Estimates from a network trained on simulations:

Within ML-r2SCAN+U, tetragonal Ba₅Cr₃O₁₂F in I4̄ is found to have a vibrational free energy (298 K) of 15 meV/atom.

Within ML-DFT-r2SCAN, monoclinic Ti(PO₄)F in C2/c is found to have a vibrational free energy (298 K) of 67 meV/atom.

Within ML-DFT-r2SCAN, Sc4NbAl3Ni12 in P3m1 is found to have a vibrational free energy (298 K) of -4 meV/atom.

Lu5NbS6O27 in R-3c was studied in ML-DFT-r2SCAN, where its vibrational free energy (298 K) equals 59 meV/atom.

SrBe4S5 in C2/m was studied in ML-DFT-r2SCAN, where its vibrational free energy (298 K) equals 33 meV/atom.

Within ML-r2SCAN+rVV10, triclinic Rb₇Mn₂I₁₁ (rubidium manganese iodide) in P1̄ is found to have a vibrational free energy (298 K) of -94 meV/atom.

Mg8RhTi2O14 in C2 was studied in ML-DFT-r2SCAN, where its vibrational free energy (298 K) equals 54 meV/atom.

trigonal CsRbCa₂F₆ (cesium rubidium calcium fluoride) in P3̄m1 was studied in ML-DFT-r2SCAN, where its vibrational free energy (298 K) equals -15 meV/atom.